# Surrogate-model predictions for known or invented materials

At the ML-G0W0 with spin-orbit coupling level, SnY2S5 (#44) shows an estimated band gap of 2.7 eV.
According to ML-HSE06, In2Cd3Ge2SeS5 (#14) has an estimated band gap of 1.5 eV.
According to ML-GW (G₀W₀@r2SCAN), HgYKSe3 (#63) has an estimated band gap of 2.6 eV.
At the ML-HSE06 level, AlCoF6 (#5) shows an estimated band gap of 4.0 eV.
At the ML-HSE06 level, CuSb4 (#14) shows an estimated band gap of 0.0 eV.
According to ML-HSE06, Al2Y4TeO12 (#148) has an estimated band gap of 5.4 eV.
According to ML-HSE06, SnCuBeO6 (#1) has an estimated band gap of 1.9 eV.
At the ML-HSE06 level, Cu3In9O16 (#166) shows an estimated band gap of 0.2 eV.
According to ML-DD-r2SCANH with spin-orbit coupling, PaSr2K3S6 (#12) has an estimated band gap of 4.3 eV.
At the ML-HSE06 level, Ca2BaSbP (#99) shows an estimated band gap of 2.0 eV.
According to ML-HSE06, Ag2SnTe2 (C2/c) has an estimated band gap of 0.6 eV.
According to ML-HSE06, Mg3K2SiP4 (#72) has an estimated band gap of 2.2 eV.